# Values estimated by a neural network (not first-principles results)

ML-r2SCAN meta-GGA run on Ca3 O6 Rh1 Sc1 in R-3c, at 300 K finished: isotopically pure lattice thermal conductivity = 5 W/(m K)
ML-r2SCAN meta-GGA run on Cr2 Cs1 Dy1 O8 in P-42m, at 300 K finished: isotopically pure lattice thermal conductivity = 1.2 W/(m K)
ML-r2SCAN meta-GGA run on CaZr4BN7 in Pmn21, at 300 K finished: isotopically pure lattice thermal conductivity = 5 W/(m K)
ML-r²SCAN+rVV10 run on Cs1 Cu1 P1 S4 in I4/mcm, at 300 K finished: isotopically pure lattice thermal conductivity = 1.2 W/(m K)
ML-r2SCAN meta-GGA run on CsLu(SO3)Br2 in P21/c, temperature: 300 finished: mean lattice thermal conductivity with one isotope of each element at 300 K by the Boltzmann equation in r2SCAN = 0.4 W/(m K)
ML-r2SCAN meta-GGA run on Fe1 In1 O6 Te1 in P-421m, at 300 K finished: isotopically pure lattice thermal conductivity = 12 W/(m K)
ML-r2SCAN meta-GGA run on Cs1 Ga6 Ge2 Rb1 Sb4 in Pm, temperature: 300 finished: mean lattice thermal conductivity with one isotope of each element at 300 K by the Boltzmann equation in r2SCAN = 1.2 W/(m K)
ML-r²SCAN+rVV10 run on Al1 Gd1 O1 Se2 in P4/nmm, at 300 K finished: isotopically pure lattice thermal conductivity = 8 W/(m K)
ML-r²SCAN+rVV10 run on Cd2 Ga1 Li1 S4 in I-42m finished: mean lattice thermal conductivity with one isotope of each element at 300 K by the Boltzmann equation in r2SCAN = 7 W/(m K)
ML-r2SCAN meta-GGA run on O3 Sb2 in R-3c, temperature: 300 finished: mean lattice thermal conductivity with one isotope of each element at 300 K by the Boltzmann equation in r2SCAN = 4 W/(m K)
ML-r2SCAN meta-GGA run on Li4CdP2 in Cc finished: mean lattice thermal conductivity with one isotope of each element at 300 K by the Boltzmann equation in r2SCAN = 1.7 W/(m K)
ML-r²SCAN+rVV10 run on Al1 Ca1 La3 Se8 Sr1 in Cmc21 finished: mean lattice thermal conductivity with one isotope of each element at 300 K by the Boltzmann equation in r2SCAN = 1.1 W/(m K)
ML-r2SCAN meta-GGA run on Rb2CaHgF6 in Fm-3m, at 300 K finished: isotopically pure lattice thermal conductivity = 1.0 W/(m K)
ML-r2SCAN meta-GGA run on ordered Hg0.5Cd0.5Te in Pna21 finished: mean lattice thermal conductivity with one isotope of each element at 300 K by the Boltzmann equation in r2SCAN = 0.6 W/(m K)
ML-r²SCAN+rVV10 run on Mn2 Ra1 S9 Zr2 in P-3m1, temperature: 300 finished: mean lattice thermal conductivity with one isotope of each element at 300 K by the Boltzmann equation in r2SCAN = 2.9 W/(m K)
ML-r²SCAN+U run on (NH4)2MnF6 in P63mc, at 300 K finished: isotopically pure lattice thermal conductivity = 1.8 W/(m K)
ML-r2SCAN meta-GGA run on Ba2 O6 Sc1 W1 in C2/m, at 300 K finished: isotopically pure lattice thermal conductivity = 4 W/(m K)
ML-r²SCAN+rVV10 run on Li2 Pa1 Rb2 Te4 in C2/m, at 300 K finished: isotopically pure lattice thermal conductivity = 1.4 W/(m K)
ML-r²SCAN+U run on Fe3 O9 Si2 in C2/c, at 300 K finished: isotopically pure lattice thermal conductivity = 6 W/(m K)
ML-r2SCAN meta-GGA run on Sr3Al2HfO8 in P-3m1 finished: mean lattice thermal conductivity with one isotope of each element at 300 K by the Boltzmann equation in r2SCAN = 2.2 W/(m K)
ML-r²SCAN+rVV10 run on ZnGa2SnAs4 in I-4 finished: mean lattice thermal conductivity with one isotope of each element at 300 K by the Boltzmann equation in r2SCAN = 22 W/(m K)
ML-r2SCAN meta-GGA run on Al2 Ge1 Te1 in I-42d, temperature: 300 finished: mean lattice thermal conductivity with one isotope of each element at 300 K by the Boltzmann equation in r2SCAN = 25 W/(m K)
ML-r2SCAN meta-GGA run on Ca1 Fe1 O1 Te1 in Pnma, at 300 K finished: isotopically pure lattice thermal conductivity = 4 W/(m K)
ML-r²SCAN+rVV10 run on BaZrSe3 in Pnma finished: mean lattice thermal conductivity with one isotope of each element at 300 K by the Boltzmann equation in r2SCAN = 1.5 W/(m K)